ML-r2SCAN+rVV10 with HSE06 band edges gives NbP(101) on top of MgAsS₃(0001) [R3̄] (remark: this method failed a lab check) a φ_Bn of 1.31 eV.

ML-r2SCAN+rVV10 with HSE06 band edges gives ScSi(111) on top of ZrGeTe₄(010) (remark: this method failed a lab check) a φ_Bn of 0.32 eV.

ML-r2SCAN+rVV10 with HSE06 band edges predicts that Ti₅Si₄(101) on top of 4H SiC(0001)A, fit 2 (remark: this method failed a lab check) has a φ_Bn of 1.40 eV.

ML-r2SCAN+rVV10 with HSE06 band edges gives P63/mmc ZrNi3(0001) on P63mc GaN(0001)B, fit 3 (remark: this method failed a lab check) a φ_Bn of 0.92 eV.